Estimates for ideal, clean interfaces

Ir(001) deposited on Si-ended Ti3SiC2(0001) by ML-predicted r2SCAN+rVV10 (remark: this method has passed no lab check, and failed one on pairs that react) => work of separation W_sep 6.1 J m-2
TaGe2(10-10) deposited on PrPt2(110) by ML-predicted r2SCAN+rVV10 => work of separation W_sep 3.3 J m-2